Estimated by a model fitted to DFT

4H-SiC, nearest-neighbor pair of a Cu atom at an interstitial site and Mn in place of one Si atom
functional: ML-estimated HSE06
binding energy of the neutral pair: 2.51 eV

baddeleyite-type HfO2, Be substituting for Hf and the As-on-Hf substitution on neighbouring sites
functional: ML-HSE06
pair binding energy at total charge -5: -0.58 eV

hexagonal GaN, Cd atom occupying a Ga site next to I in place of one N atom
functional: ML-estimated HSE06
association energy for Cd_Ga(-1) + I_N(+2) → Cd_Ga–I_N(+1): 1.27 eV

Hf0.5Zr0.5O2 in hafnia's polar orthorhombic form, with Hf and Zr in alternate (001) planes, Ta substituting for Hf and Cu substituting for Hf side by side
functional: ML-estimated HSE06
binding energy (Fermi level at the conduction band's bottom): -0.92 eV

alpha-quartz SiO2, complex of Hf on the Si site and Y substituting for Si
functional: ML-predicted HSE06
reaction energy gain for Hf_Si(0) + Y_Si(+1) → Hf_Si–Y_Si(+1): 0.75 eV